Formula	Theory	Remark	Work of separation W_sep without relaxation [J m⁻²]
interface between crystalline W3ZrN4 and a-HfO2	ML-r²SCAN	a learned potential made the glass	1.5
Re3Mn on amorphous Al2O3 with 2 O/nm² between them	ML-r²SCAN	a learned potential made the glass	2.0
interface between crystalline ZrC and a-ZrO2	ML-r²SCAN	a learned potential made the glass	2.1
largely disordered Au3Ca on amorphous HfO2	ML-r²SCAN	a learned potential made the glass	2.1
interface between RhTa and a-Al2O3, interfacial oxygen 4.5 nm⁻²	ML-r²SCAN	a learned potential made the glass	2.7
crystalline Ni3Al on amorphous ZrO2	ML-r²SCAN	a learned potential made the glass	1.8
interface between AlSn and a-SiO2	ML-r²SCAN	a learned potential made the glass	0.3
interface between Ga3Zn and a-SiO2	ML-r²SCAN	a learned potential made the glass	0.2
interface between SbW and a-Al2O3	ML-r²SCAN	a learned potential made the glass	0.2
interface between Mg3Al and a-Al2O3	ML-r²SCAN	a learned potential made the glass	1.6
interface between Zr3Tl and a-SiO2	ML-r²SCAN	a learned potential made the glass	1.2
interface between crystalline Ta3YN4 and a-SiO2	ML-r²SCAN	a learned potential made the glass	1.1
crystalline W3ZrC4 on amorphous Al2O3	ML-r²SCAN	a learned potential made the glass	1.3
FeW on amorphous HfSiO4	ML-r²SCAN	a learned potential made the glass	1.8
interface between Ir3Nb and a-SiO2	ML-r²SCAN	a learned potential made the glass	1.1
Hf3Ta on amorphous HfO2 with 7 O/nm² between them	ML-r²SCAN	a learned potential made the glass	3.1
interface between crystalline Mo3W and a-Al2O3	ML-r²SCAN	a learned potential made the glass	2.1
interface between Sc3Ba and a-HfO2	ML-r²SCAN	a learned potential made the glass	3.2
TaW on amorphous ZrO2	ML-r²SCAN	a learned potential made the glass	3.6
interface between AlMo and a-ZrO2	ML-r²SCAN	a learned potential made the glass	2.3
interface between crystalline NiW and a-ZrO2	ML-r²SCAN	a learned potential made the glass	3.1
InNb on amorphous ZrO2	ML-r²SCAN	a learned potential made the glass	0.7
interface between crystalline Ni3Mo and a-ZrO2	ML-r²SCAN	a learned potential made the glass	2.3
interface between crystalline AgNi and a-Al2O3, interfacial oxygen 4.5 nm⁻²	ML-r²SCAN	a learned potential made the glass	2.0